* Rb4Rh2S5 (space group P-1): ML-DFT-HSE06 electronic dielectric constant 5.0
* U2TaV2Ag4O14 (space group Cm): ML-DFT-HSE06 estimated VBM–CBM gap 2.3 eV